Estimated by a model fitted to DFT

Ni on interstitial sites carrying total charge +2 in SiC [F-43m] (3C) was studied in ML-estimated HSE06, where its migration enthalpy equals 2.88 eV.

Within ML-estimated HSE06, vacancy-mediated Sc_Zn (V_Zn partner) carrying total charge -1 in zinc-blende ZnS is found to have a long-range migration barrier of 1.44 eV.

Within ML-predicted r2SCAN, In_i with charge +1 in polar orthorhombic HfO2 is found to have a migration barrier of 1.67 eV.

S_As + V_As complex, q = -1 in AlAs [F-43m] (zinc-blende) was studied in estimated r2SCAN, where its migration energy equals 2.66 eV.

The +4 state of Ru on interstitial sites in ZnO [P63mc] (wurtzite) was studied in ML-predicted r2SCAN, where its migration barrier equals 1.42 eV.

Within ML-predicted HSE06, Sc_Zn–V_Zn pair, q = -1 in ZnTe (zinc-blende) is found to have a migration barrier of 1.36 eV.